Estimates from a network trained on simulations (not simulated directly):

ML-r2SCAN+rVV10 with HSE06 band edges run on Y3FeAlS7 (No. 173), v_S defect, in the growth regime where the defect forms most readily (remark: further charges may be stable) finished: formation energy ΔEf with the Fermi level at the center of the bandgap = 2.18 eV
ML-r2SCAN+rVV10 with HSE06 band edges run on Ca4SiTe2 (Pmma), Si on Ca's site, in the growth that favours it most (remark: further charges may be stable) finished: formation energy ΔEf with the Fermi level at the center of the bandgap = 2.11 eV
ML-r2SCAN with HSE06 band edges run on ZnTe, F_Te defect, in the growth regime where the defect forms most readily (remark: further charges may be stable) finished: formation energy ΔEf with the Fermi level at the center of the bandgap = 1.92 eV
an ML model of the study of a defect (r2SCAN, against HSE06's band edges) run on Zn2PbO4 (No. 74), H_i defect (remark: further charges may be stable) finished: defect formation energy at mid-gap under the most favorable growth conditions = -0.21 eV
an ML model of the study of a defect (r2SCAN+rVV10, against HSE06's band edges, with one trapped carrier's self-interaction removed) run on RbKPbSnBr2Cl4 (No. 11), O_Cl defect (remark: further charges may be stable) finished: defect formation energy at mid-gap under the most favorable growth conditions = 0.80 eV
ML-r2SCAN+rVV10 with HSE06 band edges run on Ge4As6Se11 (No. 146), Pd_Ge defect, in the growth regime where the defect forms most readily (remark: further charges may be stable) finished: formation energy ΔEf with the Fermi level at the center of the bandgap = 1.09 eV
ML-r2SCAN with HSE06 band edges run on Ag2SiSe3 (No. 14), Al_Si defect, in the growth regime where the defect forms most readily (remark: further charges may be stable) finished: formation energy ΔEf with the Fermi level at the center of the bandgap = 0.09 eV
ML-r2SCAN+rVV10 with HSE06 band edges run on Na2Mn2FeAsSe3 (No. 119), v_Mn defect, in the growth regime where the defect forms most readily (remark: further charges may be stable) finished: formation energy ΔEf with the Fermi level at the center of the bandgap = 0.78 eV
an ML model of the study of a defect (r2SCAN, against HSE06's band edges) run on ordered Hf0.75Ti0.25O2 (No. 2), v_O defect (remark: further charges may be stable) finished: defect formation energy at mid-gap under the most favorable growth conditions = -0.52 eV
an ML model of the study of a defect (r2SCAN+rVV10, against HSE06's band edges) run on La3Cu3Bi4 (No. 220), H_i defect (remark: further charges may be stable) finished: defect formation energy at mid-gap under the most favorable growth conditions = 1.35 eV
ML-r2SCAN with HSE06 band edges run on Ba2BeO3 (No. 44), Li_Be defect, in the growth regime where the defect forms most readily (remark: further charges may be stable) finished: formation energy ΔEf with the Fermi level at the center of the bandgap = -0.67 eV
ML-r2SCAN+rVV10 with HSE06 band edges run on ordered GeSe0.75S0.25 (No. 1), Se_Ge defect, in the growth regime where the defect forms most readily (remark: further charges may be stable) finished: formation energy ΔEf with the Fermi level at the center of the bandgap = 1.71 eV
an ML model of the study of a defect (r2SCAN, against HSE06's band edges) run on WMoO6 (Amm2), Os on Mo's site (remark: further charges may be stable) finished: defect formation energy at mid-gap under the most favorable growth conditions = 2.15 eV
ML-r2SCAN with HSE06 band edges run on Ca24Mg7SnO32 (Fmmm), Sn vacancy, in the growth that favours it most (remark: further charges may be stable) finished: formation energy ΔEf with the Fermi level at the center of the bandgap = -0.63 eV
ML-r2SCAN+rVV10 with HSE06 band edges run on Mg2CdTe3 (No. 9), v_Te defect, in the growth regime where the defect forms most readily (remark: further charges may be stable) finished: formation energy ΔEf with the Fermi level at the center of the bandgap = 2.21 eV
an ML model of the study of a defect (r2SCAN, against HSE06's band edges, with one trapped carrier's self-interaction removed) run on ZnGaPS (No. 160), Al_Zn defect (remark: further charges may be stable) finished: defect formation energy at mid-gap under the most favorable growth conditions = 0.23 eV
ML-r2SCAN+rVV10 with HSE06 band edges run on Rb3MgScHfO6 (No. 188), Rb_Sc defect, in the growth regime where the defect forms most readily (remark: further charges may be stable) finished: formation energy ΔEf with the Fermi level at the center of the bandgap = 2.15 eV
ML-r2SCAN with HSE06 band edges run on MgZrN2 (No. 166), Mg_i defect, in the growth regime where the defect forms most readily (remark: further charges may be stable) finished: formation energy ΔEf with the Fermi level at the center of the bandgap = 1.98 eV
an ML model of the study of a defect (r2SCAN+rVV10, against HSE06's band edges) run on BiSbTe3 (No. 160), O_i defect (remark: further charges may be stable) finished: defect formation energy at mid-gap under the most favorable growth conditions = 1.18 eV
ML-r2SCAN with HSE06 band edges run on Sr2CrN3 (P-1), Si on N's site, in the growth that favours it most (remark: further charges may be stable) finished: formation energy ΔEf with the Fermi level at the center of the bandgap = 3.25 eV
ML-r2SCAN+rVV10 with HSE06 band edges run on SnSe2 (No. 164), vanadium at the tin position, in the growth regime where the defect forms most readily (remark: further charges may be stable) finished: formation energy ΔEf with the Fermi level at the center of the bandgap = 0.62 eV
ML-r2SCAN with HSE06 band edges run on ordered Hf0.75Zr0.25O2 (No. 1), Mn_Zr defect, in the growth regime where the defect forms most readily (remark: further charges may be stable) finished: formation energy ΔEf with the Fermi level at the center of the bandgap = 0.71 eV
an ML model of the study of a defect (r2SCAN, against HSE06's band edges) run on Sc3GaO6 (Ia-3), interstitial Al (remark: further charges may be stable) finished: defect formation energy at mid-gap under the most favorable growth conditions = 0.10 eV
ML-r2SCAN+rVV10 with HSE06 band edges run on BiSeAt (P3m1), interstitial Se, in the growth that favours it most (remark: further charges may be stable) finished: formation energy ΔEf with the Fermi level at the center of the bandgap = 1.43 eV
ML-r2SCAN with HSE06 band edges run on PrNiSbO6 (No. 149), O_i defect, in the growth regime where the defect forms most readily (remark: further charges may be stable) finished: formation energy ΔEf with the Fermi level at the center of the bandgap = 2.73 eV
an ML model of the study of a defect (r2SCAN+rVV10, against HSE06's band edges) run on CdInPSe (No. 160), Pd_In defect (remark: further charges may be stable) finished: defect formation energy at mid-gap under the most favorable growth conditions = 2.93 eV
ML-r2SCAN with HSE06 band edges run on Ag2InScS4 (No. 82), v_Sc defect, in the growth regime where the defect forms most readily (remark: further charges may be stable) finished: formation energy ΔEf with the Fermi level at the center of the bandgap = 2.09 eV
ML-r2SCAN with HSE06 band edges run on Zn2SnO4 (No. 122), Sn_i defect, in the growth regime where the defect forms most readily (remark: further charges may be stable) finished: formation energy ΔEf with the Fermi level at the center of the bandgap = 0.07 eV
ML-r2SCAN+rVV10 with HSE06 band edges run on Te2SO7 (Pmn21), Sb on O's site, in the growth that favours it most (remark: further charges may be stable) finished: formation energy ΔEf with the Fermi level at the center of the bandgap = 3.45 eV
ML-r2SCAN with HSE06 band edges run on RhIr3Sb4Se4 (R3), Se vacancy, in the growth that favours it most (remark: further charges may be stable) finished: formation energy ΔEf with the Fermi level at the center of the bandgap = 2.61 eV
ML-r2SCAN+rVV10 with HSE06 band edges run on InAs5S6 (No. 62), Ge_As defect, in the growth regime where the defect forms most readily (remark: further charges may be stable) finished: formation energy ΔEf with the Fermi level at the center of the bandgap = 0.75 eV
an ML model of the study of a defect (r2SCAN, against HSE06's band edges, with one trapped carrier's self-interaction removed) run on ZnBe2S3 (No. 9), P_S defect (remark: further charges may be stable) finished: defect formation energy at mid-gap under the most favorable growth conditions = 0.74 eV